Surrogate-model predictions for known or invented materials (not simulated directly).

HfCu4Al (F-43m), (110) facet by ML-DFT (r2SCAN) -> work function φ 4.49 eV
Al3Sc(111) on YF3(001) (β-YF3 structure) by ML-r²SCAN+rVV10 with HSE06 band edges -> electron injection barrier 3.48 eV
Zn6Ta2O11 (P1) by ML-DFT (r2SCAN) -> electronic part of the relative permittivity (ε_el) 4.29
Ru5NiHg6 (Cmmm) by ML-DFT (r2SCAN) -> shear modulus 32.8 GPa